Machine-learning estimates, not calculations

P6<sub>3</sub>/mmc Be(0001)/P4<sub>2</sub>/mnm MgH<sub>2</sub>(101) was studied in ML-r2SCAN+rVV10 (remark: this method failed a lab check: work of separation), where its work of separation equals 1.11 J m-2.
Pnnm PtGe<sub>2</sub>(010)/Pnma PdGe(111) was studied in ML-r2SCAN+rVV10, where its work of separation equals 2.06 J m-2.
Within ML-r2SCAN+rVV10, the Y<sub>2</sub>Si<sub>2</sub>O<sub>7</sub>(110) (thortveitite type)/Zn(0001) interface (remark: this method failed a lab check: a work of adhesion's change between two substrates) is found to have a work of separation of 0.67 J m-2.
P-3m1 Zr<sub>5</sub>Te<sub>6</sub>(10-10)/P-3m1 SrZn<sub>2</sub>P<sub>2</sub>(0001) was studied in ML-r2SCAN+rVV10 (remark: this method failed a lab check: work of separation), where its work of separation equals 0.64 J m-2.
Pa-3 MgSe<sub>2</sub>(110)/P2<sub>1</sub>3 RuSi(110) was studied in ML-r2SCAN+rVV10, where its work of separation equals 1.98 J m-2.
Fm-3m ErAs(100)/P2<sub>1</sub>/c Ca<sub>3</sub>WO<sub>6</sub>(10-1) was studied in ML-r2SCAN+rVV10 (remark: this method failed a lab check: work of separation), where its work of separation equals 1.17 J m-2.
Within ML-r2SCAN+rVV10, Fm-3m Au(110)/F-43m BP(110) (remark: this method failed a lab check: work of separation) is found to have a work of separation of 1.83 J m-2.
Within ML-r2SCAN+rVV10, R-3m RbLaO2(0001) on P21/c ZrO2(110) is found to have a work of separation of 0.24 J m-2.
Imm2 Cu2GeTe3(121) on Fdd2 PtF4(010) was studied in ML-r2SCAN+rVV10 (remark: this method failed a lab check: work of separation), where its work of separation equals 1.7 J m-2.
Within ML-r2SCAN+rVV10, Pa-3 PdSb2(111) on P63/mmc Mg(0001) is found to have a work of separation of 1.93 J m-2.
Within ML-r2SCAN+rVV10, Pnma PdSi(111) on Im-3m Li(110) is found to have a work of separation of 2.24 J m-2.
P-6m2 MoC(11-20)/Cc Cu<sub>2</sub>GeS<sub>3</sub>(010) was studied in ML-r2SCAN+rVV10 (remark: this method failed a lab check: work of separation), where its work of separation equals 2.69 J m-2.